Machine-learning estimates, not calculations

We ran estimated HSE06 on In on Si's site next to O on Si's site in silicon and found that its reaction energy gain for In_Si(-1) + O_Si(+2) → In_Si–O_Si(+1) is 2.22 eV.
We ran estimated HSE06 on Zn at a site normally held by C as a nearest neighbour of the Sb_C substitutional defect in 4H-SiC and found that its reaction energy gain for Sb_C(+1) + Zn_C(0) → Sb_C–Zn_C(+1) is 0.71 eV.
We ran estimated HSE06 on a N_O substitution paired with interstitial Ni in α-Al2O3 and found that its pair binding energy at total charge 0 is 1.2 eV.